# Approximate values from a learned model for materials that may not exist

cubic Sr1 Te1 (Fm-3m), hydrogen interstitial, under the most favorable growth conditions for the defect | ML-r2SCAN+rVV10 with HSE06 band edges (remark: further charges may be stable) | defect formation energy E^f for a mid-gap Fermi level 2.15 eV
GeS2 (P21/c), Pt on Ge's site | an ML model of the study of a defect (r2SCAN+rVV10, against HSE06's band edges, with one trapped carrier's self-interaction removed) (remark: further charges may be stable) | E_form (mid-gap Fermi level, growth conditions favoring the defect) 2.09 eV
orthorhombic Pb1 S4 Sr2 (Ama2), lead vacancy defect, under the most favorable growth conditions for the defect | ML-r2SCAN+rVV10 with HSE06 band edges (remark: further charges may be stable) | defect formation energy E^f for a mid-gap Fermi level 2.08 eV
tetragonal Br14 I2 Np3 Pa3 (I4_1md), protactinium-site silver, under the most favorable growth conditions for the defect | ML-r2SCAN+rVV10 with HSE06 band edges (remark: further charges may be stable) | defect formation energy E^f for a mid-gap Fermi level 0.99 eV
monoclinic O1 S4 Sr5 (C2/m), oxygen self-interstitial, under the most favorable growth conditions for the defect | ML-r2SCAN with HSE06 band edges (remark: further charges may be stable) | defect formation energy E^f for a mid-gap Fermi level 1.22 eV
monoclinic Bi2 Mo3 O12 (P2_1/c), oxygen-site nitrogen, under the most favorable growth conditions for the defect | ML-r2SCAN with HSE06 band edges (remark: further charges may be stable) | defect formation energy E^f for a mid-gap Fermi level 3.28 eV
Hg3CdS4 (I-42m), La on Hg's site, in the growth that favours it most | ML-r2SCAN+rVV10 with HSE06 band edges (remark: further charges may be stable) | defect formation energy E^f for a mid-gap Fermi level 0.69 eV
orthorhombic In2 O5 Ti1 (Pnma), titanium-site tantalum, under the most favorable growth conditions for the defect | ML-r2SCAN with HSE06 band edges (remark: further charges may be stable) | defect formation energy E^f for a mid-gap Fermi level -1.21 eV